# Neural-network predictions for possibly hypothetical materials

With ML-r2SCAN+rVV10, we obtain for Na$_2$O (111) (Fm$\bar{3}$m)/HgF$_2$ (110) (Fm$\bar{3}$m) (remark: this method failed a lab check) a work of separation of 1.3 J/m².